| compound | symmetry | system | theory | migration energy [eV] |
|---|---|---|---|---|
| CaGeN2 | Pna21, no. 33 | calcium vacancy hopping, ion charge: 2, path: the easiest | ML-r2SCAN on a learned potential's paths | 0.8 |
| BaCaTe2 | Pnma | Te migration by the vacancy mechanism, charge: -2, path: the easiest | ML-HSE06 on a learned potential's paths | 1.2 |
| CaBiO4B | Pnma, no. 62 | calcium vacancy hopping, ion charge: 2, path: the easiest | ML-HSE06 on a learned potential's paths | 2.2 |
| OsSb3 | Pm-3m, no. 221 | antimony diffusing interstitially, path: the easiest | ML-r2SCAN on a learned potential's paths | 0.7 |
| AlTa2Zr2 | I4/mmm, no. 139 | tantalum vacancy hopping, path: the easiest | ML-r2SCAN on a learned potential's paths | 1.3 |
| mercury tungstate | I41/a, no. 88 | mercury diffusing interstitially, ion charge: 2, path: the easiest | ML-HSE06 on a learned potential's paths | 0.5 |
| TiYLaO5 | P21/m, no. 11 | yttrium vacancy hopping, ion charge: 3, path: the easiest | ML-r2SCAN on a learned potential's paths | 2.4 |
| GaCuO3 | R-3, no. 148 | copper diffusing interstitially, ion charge: 1, path: the easiest | ML-r2SCAN on a learned potential's paths | 0.8 |
| Ru2Pd2Pr | P4/nmm, no. 129 | ruthenium vacancy hopping, path: the easiest | ML-r2SCAN on a learned potential's paths | 1.7 |
| lithium thiophosphate | P-43n, no. 218 | lithium diffusing interstitially, ion charge: 1, path: the easiest | ML-r2SCAN on a learned potential's paths | 0.3 |
| ZrCd2O4 | Imma, no. 74 | oxygen vacancy hopping, ion charge: -2, path: the easiest | ML-HSE06 on a learned potential's paths | 0.9 |
| SrLi6ZrCu2C2N2 | P-1 | Li migration by the interstitial mechanism, charge: 2, path: the easiest | ML-r2SCAN on a learned potential's paths | 0.4 |